Machine-learning estimates, not calculations

P on O's site next to interstitial N in monoclinic HfO2 (P21/c) was studied in surrogate HSE06, where its binding energy (positive if they attract) (P_O(+1) + N_i(+1) → P_O–N_i(+2)) equals 2.87 eV.
An Al–Bi defect pair (Al_Si–Bi_C) in 4H-carborundum was studied in ML-estimated HSE06, where its binding energy (positive if they attract) (Al_Si(-1) + Bi_C(+2) → Al_Si–Bi_C(+1)) equals 1.49 eV.
O-vacancy-assisted migration of O-site I in corundum aluminum(III) oxide (R-3c) (charge state +1) was studied in ML-estimated r²SCAN, where its migration barrier equals 4.73 eV.